# Values estimated by a neural network

Calculations on the Ni(100)/monolayer BiOI junction with ML-r2SCAN+rVV10 with HSE06 band edges (remark: this method failed a lab check) yield an electron barrier of -0.52 eV.
With ML-r2SCAN+rVV10 with HSE06 band edges, we obtain for the Pb(100)/monolayer TiS₃ junction (remark: this method failed a lab check) an electron barrier of 0.20 eV.